# Neural-network predictions for known or invented materials

Q: What does ML-r²SCAN+rVV10 give for Ca(111) in contact with BaO(110) (rock salt structure) (remark: this method failed a lab check)?
A: The W_sep is 1.24 J/m2.

Task: estimate the ML-r²SCAN+rVV10 result for Be(0001) in contact with TaN-terminated TaN(10−11) (tungsten carbide structure) (remark: this method failed a lab check).
Answer: W_sep 2.94 J/m2

Task: estimate the ML-r²SCAN+rVV10 result for Ba(110) in contact with VN(001) (rock salt structure) (remark: this method failed a lab check).
Answer: W_sep 1.25 J/m2

Task: estimate the ML-r²SCAN+rVV10 result for Ga(010) in contact with RuSi(110) (caesium chloride structure) (remark: this method failed a lab check).
Answer: W_sep 2.43 J/m2

Task: estimate the ML-r²SCAN+rVV10 result for Sn(100) in contact with LiTaO3(10−10) (lithium niobate structure) (remark: this method failed a lab check).
Answer: W_sep 0.43 J/m2

Q: What does ML-r²SCAN+rVV10 give for CuPd(110) on Al-ended Ti2AlN(0001) (211 MAX structure) (remark: this method failed a lab check)?
A: The W_sep is 3.97 J/m2.

Task: estimate the ML-r²SCAN+rVV10 result for Ce(001) in contact with HfN(001) (rock salt structure) (remark: this method failed a lab check).
Answer: W_sep 2.41 J/m2

Task: estimate the ML-r²SCAN+rVV10 result for Ru(0001) in contact with SrMoO4(112) (scheelite structure) (remark: this method failed a lab check).
Answer: W_sep 1.00 J/m2

Task: estimate the ML-r²SCAN+rVV10 result for Ir(111) on CoSi(110) (FeSi structure) (remark: this method failed a lab check).
Answer: W_sep 4.12 J/m2

Task: estimate the ML-r²SCAN+rVV10 result for RuAl(110) on RuSi(110) (caesium chloride structure) (remark: this method failed a lab check).
Answer: W_sep 4.24 J/m2

Task: estimate the ML-r²SCAN+rVV10 result for Ca(111) on NaTaO3(010) (orthorhombic perovskite structure) (remark: this method failed a lab check).
Answer: W_sep 1.17 J/m2

Task: estimate the ML-r²SCAN+rVV10 result for Co(0001) on B-ended Mo2B(001) (CuAl2 structure) (remark: this method failed a lab check).
Answer: W_sep 4.55 J/m2